Interstitial H in Ca2Hf7S16 [R-3] (in the growth that favours it most) was studied in ML-r2SCAN with HSE06 band edges (remark: further charges may be stable), where its defect formation energy at mid-gap equals 0.85 eV.
Within ML-r2SCAN+rVV10 with HSE06 band edges, the interface between In(101) and Si₃N₄(101̄0) (α-silicon nitride type) is found to have a Schottky barrier to the conduction band of 3.87 eV.
Within ML-r2SCAN+rVV10, the interface between CuZn(110) and MoSi-terminated A15-structured Mo₃Si(001) (remark: this method failed a lab check) is found to have a work of separation W_sep of 3.21 J m-2.
Hf5C4 [P21] was studied in ML-r²SCAN, where its heat of formation equals -0.98 eV/atom.
amorphous Ti₀.₅₉Nb₀.₃Ta₀.₁₁O₂.₂₁ was studied in ML-r2SCAN+rVV10 (remark: a learned potential made the glass), where its dens. equals 4.63 g/cm^3.
Na₇Ca₃Fe₇PbSe₁₈ [C2/c, monoclinic] was studied in ML-r2SCAN and r2SCAN+rVV10, where its static dielectric constant equals 13.5.
Within ML-r²SCAN, Cs₂Rb₂Li₂Zn₂O₅ [P1̄, triclinic] is found to have a conduction-band effective mass of 0.41 m_0.
Within ML-HSE06 + spin-orbit coupling, AlAs/Hg0.625Cd0.375S0.25Se0.75 on AlAs(001) (remark: this method failed a lab check) is found to have a conduction band offset ΔEc (positive if lower in AlAs) of -1.37 eV.
Within ML-r2SCAN, quasi-harmonic to first order, Sc6Si [C2/m] is found to have an αV/3 at 300 K (r2SCAN) of 10.3 ppm/K.
Within ML-HSE, the (111) surface of Ba2HfThPb2S12 [P-1] (from the bulk band edges) is found to have an ionization potential of 5.39 eV.
Within ML-r²SCAN, amorphous Ga59Ti21La20 oxide (remark: a learned potential made the glass) is found to have a formation energy of -2.76 eV/atom.
Within ML-r²SCAN, Cu2(VO4)F [C2/c] (at 300 K) is found to have an isotopically pure lattice thermal conductivity of 2.10 W/m·K.